# ML estimates for possibly hypothetical materials

compound  functional  remark  work of separation [J/m²]
Fm-3m Al(100) on Cmcm TaB(010)  ML-r2SCAN+rVV10  this method failed a lab check  4.52
orthorhombic PtGe2(101) grown on cubic BeS(110), fit 2  ML-r2SCAN+rVV10  this method failed a lab check  0.56
Cmcm InPO4(001) on P4/mmm FePt(001), fit 2  ML-r2SCAN+rVV10  this method failed a lab check  2.55
trigonal Cs2PtC2(10-10) grown on tetragonal Sr4As2O(001)  ML-r2SCAN+rVV10  this method failed a lab check  0.35